Approximate values from a learned model for possibly hypothetical materials

When In1 N1 Pr3(100) [Pm-3m] is calculated with ML-RPBE, the DFT-RPBE NH adsorption energy is -1.1 eV.

When Er1 Ga1 In1(11-21) [P-62m] is calculated with ML-BEEF-vdW, on RPBE's structures, the BEEF-vdW hydrogen adsorption energy E_ads is -0.5 eV.

We ran ML-RPBE on Mn2 Pt5 W1(101) [Cmmm] and found that its nitrogen adsorption energy calculated with the RPBE functional is -0.5 eV.

When Mg2 Ni3(0001) [R-3m] is calculated with ML-RPBE, the hydrogen adsorption energy calculated with the RPBE functional is -0.5 eV.

When the (0001) surface of MnK3S6 [P6322] is calculated with ML-RPBE, the hydrogen adsorption energy calculated with the RPBE functional is -0.1 eV.

We ran ML-DFT-r2SCAN on La1 Rh3 Te2(20-1) [C2/m] and found that its E_ads of NH3 (r2SCAN) is -0.9 eV.

We ran an ML model of the study of adsorption in HSE06+D4 (starting from r²SCAN's structures) on Ni3 Sc4 Zn1(111) [P4/mmm] and found that its adsorption energy ΔE_S calculated with HSE06+D4 is -3.4 eV.

We ran ML-RPBE on the (111) surface of Pt3Sn7 [Im-3m] and found that its DFT-RPBE CH3 adsorption energy is 1.0 eV.